BaV2O(HO3)2 (#2), Co on the vanadium site (Co_V) by ML-HSE06 (remark: further charges may be stable) -> donor level (+1/0) above Ev 1.02 eV
La2Ti3O9 (#2), (0 1 1) surface by ML-r2SCAN -> ionization energy 6.81 eV
Ni3ZnSi4 (#11), neutral Zn vacancy (V_Zn), Zn-rich conditions by ML-r2SCAN -> ΔEf 1.15 eV
BaSrTeS (#123) by ML-r2SCAN -> ε∞ (r2SCAN) 4.92
B26P3 (P-1), interstitial Si by an ML model of the study of a defect (r2SCAN, against HSE06's band edges) (remark: further charges may be stable) -> energy of formation of the defect with the Fermi energy at the gap centre, in the growth limit that favours it 4.95 eV
MgAu/In2AsP (001) by ML-r2SCAN -> areal energy density of the interface 0.56 J/m2
C14H9Cl2N3O3S (#2) by ML-HSE06 -> estimated band gap 3.25 eV
Ag(001) on Ga2O3(100) (β-gallia structure) by ML-r2SCAN+rVV10 with HSE06 band edges -> n-type SBH 0.35 eV
Ca4MgSi2N6 (#70), As on the Si site (As_Si), at the allowed chemical potentials that minimize its formation energy by ML-r2SCAN with HSE06 band edges (remark: further charges may be stable) -> E_form (EF at midgap) 1.51 eV
U4Ru7B6 (#229) by ML-r2SCAN -> estimated band gap 0.00 eV
Cs2PtCl6 (110) with an Ag2SiO3 (011) overlayer by ML-r2SCAN+rVV10 (remark: this method failed a lab check) -> work of separation 0.51 J/m2
1L WSe2 supported on Ag (110) by ML-r2SCAN+rVV10 -> rigid work of separation 0.69 J/m2
1L GaTe supported on NbS2 by ML-r2SCAN+rVV10 -> rigid work of separation 0.29 J/m2
Cs5AuI4 (#9) by ML-r2SCAN+rVV10 -> average electron effective mass 1.00 mₑ
Fddd TiGe2(010) on Fm-3m Ar(111) by ML-r2SCAN+rVV10 with HSE06 band edges (remark: this method failed a lab check) -> n-type SBH 3.89 eV
CsHgSbS3 (Pa-3) by ML-r2SCAN+rVV10 -> average electron effective mass 0.80 mₑ